Estimates, from a fitted model

For each compound: ML-estimated C_12 [GPa]; ML-estimated CTE [10⁻⁶ K⁻¹]; ML-estimated shear modulus [GPa]
Mg₀.₂₃Nb₀.₇₇PbO₃ is 73 7.5 49.0
LaInS3 is 52 13.5 30.0
Mo₃In is 120 7.1 104
Pd₀.₉₇Au₀.₀₃ is 170 12.2 46.8
K₆BaTe₄ is 11 28.1 8.6
Al₀.₈Co₅.₉₄₀₈Fe₀.₃₇₉₂W₀.₈₈ is 170 10.7 105
Hf₀.₇Y₀.₃O₁.₉₀₉ is 110 7.7 95
Pr₃ErSb₄ is 22 11.3 36.0
Ni₃.₀₃Pt₀.₀₁Al₀.₈₈Ta₀.₀₈ is 150 12.1 81
CrGe2 is 41 17.8 85
Ni₁.₇MnGa₁.₃ is 120 16.1 52
Sm₂Pb₂O₇ (Fd-3m, no. 227) is 110 9.5 72
Fm-3m Sn0.97Ge0.06Te is 4.3 19.1 21.9
Mo₃Sb₆Te is 74 10.8 62
V2MnGa is 79 12.7 75
Yb₂Ti₂Ge₂Pb₂O₁₃ is 67 6.2 52